formula	space group	theory	remark	result
film of Cu(100) [Fm-3m] on Mn₃Ga(001) [I4/mmm]	-	ML-r²SCAN+rVV10	this method failed a lab check	work of separation W_sep 3.53 J m-2
Ca₆Zr₆Ag₃Ir₂Pt₃	#38	ML-r²SCAN, from the Fermi surface	-	average plasma frequency 2.31 eV